Approximate values from a learned model for possibly hypothetical materials (not calculations).

crystal  functional  remark  result
I41/amd BaCu2O2(100) on I-42m Zr3GeO8(101)  ML-r²SCAN+rVV10 with HSE06 band edges  -  valence band offset of BaCu2O2 with respect to Zr3GeO8 2.03 eV
ZnS(100) [F-43m]/MoTe2(0001) [P6_3/mmc] interface  ML-r²SCAN+rVV10 with HSE06 band edges  -  valence band offset of ZnS with respect to MoTe2 -0.34 eV
Ba2ZrO4(001) [I4/mmm]/Dy2O3(110) [Ia-3] interface  ML-r²SCAN+rVV10 with HSE06 band edges  4f levels left out  valence band offset of Ba2ZrO4 with respect to Dy2O3 0.28 eV
AlInN2(110) [Pmc2_1] [wurtzite (10-10)]/KHoS2(0001) [R-3m] interface  ML-r²SCAN+rVV10 with HSE06 band edges  4f levels left out  valence band offset of AlInN2 with respect to KHoS2 -1.81 eV
ZrSe2(0001) [P-3m1]/SnSe2(0001) [P-3m1] interface  ML-r²SCAN+rVV10 with HSE06 band edges  -  valence band offset of ZrSe2 with respect to SnSe2 0.52 eV
Cu2ZnSiTe4(001) [I-42m]/KI(100) [Fm-3m] interface  ML-r²SCAN+rVV10 with HSE06 band edges  -  valence band offset of Cu2ZnSiTe4 with respect to KI 2.05 eV
AgInSe2(110) [I-42d]/ScCl3(0001) [R-3] interface  ML-r²SCAN+rVV10 with HSE06 band edges  -  valence band offset of AgInSe2 with respect to ScCl3 3.01 eV
F-43m InSb(100) on P42/mnm GeO2(100)  ML-r²SCAN+rVV10 with HSE06 band edges  -  valence band offset of InSb with respect to GeO2 3.92 eV
Ag2MoO4(110) [Fd-3m]/NaCl(100) [Fm-3m] interface  ML-r²SCAN+rVV10 with HSE06 band edges  -  valence band offset of Ag2MoO4 with respect to NaCl 1.43 eV
Ag2ZnSiS4(010) [Pc]/WSe2(0001) [P6_3/mmc] interface  ML-r²SCAN+rVV10 with HSE06 band edges  -  valence band offset of Ag2ZnSiS4 with respect to WSe2 -1.46 eV
Li3Sb(110) [Fm-3m]/Gd2Sn2O7(110) [Fd-3m] interface  ML-r²SCAN+rVV10 with HSE06 band edges  4f levels left out  valence band offset of Li3Sb with respect to Gd2Sn2O7 3.68 eV
In6S7(100) [P2_1/m]/Y6WO12(10-11) [R-3] interface  ML-r²SCAN+rVV10 with HSE06 band edges  -  valence band offset of In6S7 with respect to Y6WO12 2.91 eV
Mg3P2(100) [Ia-3]/CdSe(110) [F-43m] interface  ML-r²SCAN+rVV10 with HSE06 band edges  -  valence band offset of Mg3P2 with respect to CdSe 0.19 eV
RbSmSe2(10-14) [R-3m]/Si2N2O(110) [Cmc2_1] interface  ML-r²SCAN+rVV10 with HSE06 band edges  4f levels left out  valence band offset of RbSmSe2 with respect to Si2N2O 1.37 eV
CaSb2O6(10-12) [P-31m]/Na3AgO2(001) [Ibam] interface  ML-r²SCAN+rVV10 with HSE06 band edges  -  valence band offset of CaSb2O6 with respect to Na3AgO2 -3.29 eV
P63/m Sr3GaN3(0001) on Fddd BaAu2P4(001)  ML-r²SCAN+rVV10 with HSE06 band edges  -  valence band offset of Sr3GaN3 with respect to BaAu2P4 -0.98 eV